ML-r²SCAN predicts that I1 Na1 Ni1 O6 Zn1 (space group P1, triclinic) (T/K = 300) has a kL (no isotope scattering) of 3.5 W/mK.
ML-r²SCAN+rVV10 gives non-crystalline tellurium-sulfur (79 at.% Te and 21 at.% S) (remark: a learned potential made the glass) a gravimetric density of 5.23 g/cc.